Crystal & Space group & System & Theory & E$_{surf}$ [J/m²] \\
\hline
LiNdTe2 & R-3m & (0001) surface & ML-r2SCAN+rVV10 & 0.36 \\